Estimated by a model fitted to DFT

polar orthorhombic HfO2 (space group Pca21), complex of silicon at an oxygen site and strontium on the hafnium site; ML-HSE06; binding energy (positive if they attract) (Fermi level at the conduction band's bottom): -0.55 eV